Cs9Rb3As4P24 (Cmcm) | ML-DD-r2SCANH with spin-orbit coupling | predicted band gap: 2.88 eV